Estimates, from a fitted model

For each compound: ML-estimated volume per atom V₀ [Å³ per atom]; ML-estimated thermal conductivity [W/mK]; ML-estimated Debye θ [K]; ML-estimated bulk modulus [GPa]
Ba12 Cs2 Mn3 O18 is 18.8 1.01 262 70
Dy5 Fe2 Nb6 Si10 is 17.1 4.25 431 140
LiV3Se2O12 is 12.7 1.82 378 51
Cl18 K1 Pb1 Ta6 is 24 1.39 174 30
AlH7C3O2 is 9.8 2.73 336 12
SrMgBi2 is 32 14.6 165 35
CaVAs2O8 is 12.5 2.94 459 76
Ca1 Cd3 O12 Ti4 is 11.3 2.10 536 190
As1 C3 Cs1 F10 S3 is 17.2 0.82 164 8
Br1 Ce5 Sb3 is 30 1.10 195 57
CaBH5 is 9.5 4.16 490 34
monoclinic Br1 Sb4 Te12 (No. 15) is 33 0.58 156 26
B20 Li3 is 7.8 39.7 1200 160
Cs1 I7 W3 is 38 0.79 92.6 14
Fe7 K7 O34 P8 is 13.8 3.89 440 59
Cu1 S3 Si2 is 19.2 2.89 328 45
Ca3 Ce1 O9 Ru2 is 12.5 2.84 439 140
Ba1 C8 F4 O6 is 14.0 2.20 223 14
Al1 Ca2 Cl1 O3 is 13.8 3.94 546 110
tetragonal C1 Cl2 Ir1 O1 (No. 84) is 21 2.47 160 16
Er0.567Tm0.1001Yb0.667Lu0.667Si2O7 is 12.6 4.14 478 150
O12 Pt3 Si3 V2 is 11.4 6.2 427 150
monoclinic F1 H4 K1 Ni1 O6 S1 (No. 11) is 10.8 1.60 388 38
Rb2Mg3Tl is 36 7.8 161 16